Estimates from a network trained on simulations (not simulated directly):

Calculations on a Ga<sub>0.75</sub>In<sub>0.25</sub>P/In<sub>0.125</sub>Al<sub>0.875</sub>As<sub>0.9375</sub>P<sub>0.0625</sub> heterostructure on a (110) GaP substrate with ML-HSE06 with spin–orbit coupling (remark: this method failed a lab check) yield a hole barrier from the first layer into the second of -0.14 eV.

Calculations on an AlP<sub>0.6875</sub>As<sub>0.3125</sub>/MgTe<sub>0.1875</sub>S<sub>0.8125</sub> heterostructure on a (001) GaP substrate with ML-HSE06 with spin–orbit coupling (remark: this method failed a lab check) yield a hole barrier from the first layer into the second of 0.52 eV.

With ML-HSE06 with spin–orbit coupling, we obtain for a ZnSe<sub>0.8125</sub>S<sub>0.1875</sub>/Sn heterostructure on a (001) GaP substrate (remark: this method failed a lab check) a hole barrier from the first layer into the second of -1.70 eV.

Calculations on a GaSb/In<sub>0.4375</sub>Al<sub>0.5625</sub>As<sub>0.5</sub>Sb<sub>0.5</sub> heterostructure on a (001) InP substrate with ML-HSE06 with spin–orbit coupling (remark: this method failed a lab check) yield a hole barrier from the first layer into the second of 0.59 eV.

With ML-HSE06 with spin–orbit coupling, we obtain for an InAs<sub>0.6875</sub>P<sub>0.25</sub>Sb<sub>0.0625</sub>/AlSb heterostructure on a (001) GaSb substrate (remark: this method failed a lab check) a hole barrier from the first layer into the second of -0.19 eV.

With ML-HSE06 with spin–orbit coupling, we obtain for a GaSb/In<sub>0.0625</sub>Al<sub>0.9375</sub>As<sub>0.625</sub>Sb<sub>0.375</sub> heterostructure on a (001) In<sub>0.0625</sub>Al<sub>0.4375</sub>Ga<sub>0.5</sub>As<sub>0.5</sub>Sb<sub>0.5</sub> substrate (remark: this method failed a lab check) a hole barrier from the first layer into the second of 0.92 eV.

With ML-HSE06 with spin–orbit coupling, we obtain for an In<sub>0.1875</sub>Al<sub>0.6875</sub>Ga<sub>0.125</sub>As/In<sub>0.5</sub>Al<sub>0.5</sub>As<sub>0.6875</sub>P<sub>0.3125</sub> heterostructure on a (001) InP substrate (remark: this method failed a lab check) a hole barrier from the first layer into the second of 0.09 eV.

With ML-HSE06 with spin–orbit coupling, we obtain for a Si/Ge<sub>0.1875</sub>Si<sub>0.8125</sub> heterostructure on a (110) Si<sub>0.5</sub>Ge<sub>0.5</sub> substrate (remark: this method failed a lab check) a hole barrier from the first layer into the second of -0.10 eV.

Calculations on an In<sub>0.1875</sub>Ga<sub>0.8125</sub>As<sub>0.9375</sub>P<sub>0.0625</sub>/Hg<sub>0.1875</sub>Zn<sub>0.8125</sub>S<sub>0.75</sub>Te<sub>0.25</sub> heterostructure on a (001) GaP substrate with ML-HSE06 with spin–orbit coupling (remark: this method failed a lab check) yield a hole barrier from the first layer into the second of 0.67 eV.

Calculations on an Al<sub>0.75</sub>In<sub>0.25</sub>P/In<sub>0.3125</sub>Al<sub>0.3125</sub>Ga<sub>0.375</sub>P heterostructure on a (001) GaAs substrate with ML-HSE06 with spin–orbit coupling (remark: this method failed a lab check) yield a hole barrier from the first layer into the second of -0.23 eV.

Calculations on an InP/MgSe heterostructure on a (001) InP substrate with ML-HSE06 with spin–orbit coupling (remark: this method failed a lab check) yield a hole barrier from the first layer into the second of 1.35 eV.

Calculations on an In<sub>0.375</sub>Ga<sub>0.625</sub>As<sub>0.9375</sub>Sb<sub>0.0625</sub>/MgSe<sub>0.8125</sub>S<sub>0.1875</sub> heterostructure on a (110) In<sub>0.0625</sub>Al<sub>0.75</sub>Ga<sub>0.1875</sub>As substrate with ML-HSE06 with spin–orbit coupling (remark: this method failed a lab check) yield a hole barrier from the first layer into the second of 2.12 eV.

With ML-HSE06 with spin–orbit coupling, we obtain for a Hg<sub>0.0625</sub>Cd<sub>0.8125</sub>Mg<sub>0.125</sub>S<sub>0.125</sub>Se<sub>0.875</sub>/Mg<sub>0.0625</sub>Cd<sub>0.9375</sub>Te heterostructure on a (001) ZnTe substrate (remark: this method failed a lab check) a hole barrier from the first layer into the second of -1.04 eV.

With ML-HSE06 with spin–orbit coupling, we obtain for Al0.8125Ga0.1875As/In0.0625Al0.9375As on GaSb(001) (remark: this method failed a lab check) a hole barrier from the first layer into the second of 0.09 eV.

With ML-HSE06 with spin–orbit coupling, we obtain for In0.125Ga0.875As0.8125P0.1875/InP on InP(001) (remark: this method failed a lab check) a hole barrier from the first layer into the second of 0.54 eV.

Calculations on an In<sub>0.4375</sub>Al<sub>0.25</sub>Ga<sub>0.3125</sub>As<sub>0.4375</sub>Sb<sub>0.5625</sub>/GaSb heterostructure on a (001) Al<sub>0.25</sub>Ga<sub>0.75</sub>Sb substrate with ML-HSE06 with spin–orbit coupling (remark: this method failed a lab check) yield a hole barrier from the first layer into the second of -0.31 eV.